{"formula": "C4H6ZnO6", "sg": "P21/c", "xc": "ML-r²SCAN+U+rVV10 and HSE06", "electronic contribution to the dielectric constant": 2.62}
{"formula": "BaTbAgTe3", "sg": "Cmcm", "xc": "ML-HSE06", "electronic contribution to the dielectric constant": 7.63}